| formula | space group | functional | predicted energy gap [eV] |
|---|---|---|---|
| BaSr2CaBi2F4 | I4mm | ML-r2SCAN | 0.00 |